Within ML-r2SCAN on a learned potential's paths, Se interstitial migration in ordered Cd0.2Hg0.8Se in R3m (path: the easiest) is found to have a diffusion energy barrier of 0.21 eV.